Surrogate-model predictions

With ML-predicted HSE, we obtain for a pair made of substitutional tellurium on the oxygen site and substitutional zirconium on the hafnium site (Te$_{\mathrm{O}}$–Zr$_{\mathrm{Hf}}$) in orthorhombic hafnium(IV) oxide (Pca2$_1$) an E$_{bind}$ (positive means attraction) for neutral defects of 0.12 eV.
With ML-predicted HSE, we obtain for a pair made of germanium on a lattice site and a chlorine interstitial defect (Ge$_{\mathrm{Si}}$–Cl$_{\mathrm{i}}$) in diamond cubic elemental silicon (Fd$\bar{3}$m) an E$_{bind}$ (positive means attraction) for Ge$_{\mathrm{Si}}^{0}$ + Cl$_{\mathrm{i}}^{+}$ -> (Ge$_{\mathrm{Si}}$-Cl$_{\mathrm{i}}$)$^{+}$ of -0.05 eV.
Calculations on a pair made of substitutional gallium on the oxygen site and substitutional zinc on the silicon site (Ga$_{\mathrm{O}}$–Zn$_{\mathrm{Si}}$) in α-quartz silicon(IV) oxide (P3$_2$21) with ML-estimated HSE yield an E$_{bind}$ (positive means attraction) for p-type limit, E$_F$ = E$_v$ of 6.09 eV.
With ML-predicted HSE, we obtain for Sb on Zr's site next to interstitial O in HfZrO4 (Pc) (an ordered alloy) an E$_{bind}$ (positive means attraction) for Sb$_{\mathrm{Zr}}^{+}$ + O$_{\mathrm{i}}^{2-}$ -> (Sb$_{\mathrm{Zr}}$-O$_{\mathrm{i}}$)$^{-}$ of 0.51 eV.